amorphous 63.2SrO·31.6TiO$_{2}$·5.3Ta$_{2}$O$_{5}$ by ML-r2SCAN+rVV10 (remark: a learned potential made the glass) -> modulus of elasticity in tension 66 GPa
Ba$_{2}$PtGaN (space group P2$_{1}$/m) by ML-DFT-PBEsol -> bulk modulus B$_{0}$ 45.4 GPa
amorphous Ta62Ti19C19 oxide by ML-DFT-r2SCAN (remark: a learned potential made the glass) -> zero-frequency dielectric constant 17.8
(100) C15b GdMgNi$_{4}$ surface by ML-DFT-r2SCAN -> E$_{vac}$ − E$_{F}$ 3.81 eV